Surrogate-model predictions

ML-predicted HSE06 gives a Be_C substitution next to K substituting for C in 4H-SiC (remark: shallow levels aren't counted) a thermodynamic +1/0 level above the valence band of 1.32 eV. ML-predicted HSE06 predicts that an interstitial C atom next to Te at a site normally held by O in HfO2 (Pca21) (remark: shallow levels aren't counted) has a transition level above valence band (+4/0) of 3.11 eV. estimated HSE06 predicts that a complex of a Li atom at an interstitial site and a Ni interstitial in monoclinic ZrO2 has a charge-neutral pair binding energy of 0.55 eV. surrogate r2SCAN gives interstitial Mn carrying total charge +2 in Si (Fd-3m) (diamond-cubic) a migration enthalpy of 0.76 eV. estimated HSE06 gives Ag on Al's site next to Se on O's site in θ-Al2O3 (remark: shallow levels aren't counted) a +2/+1 level relative to the VBM of 1.23 eV.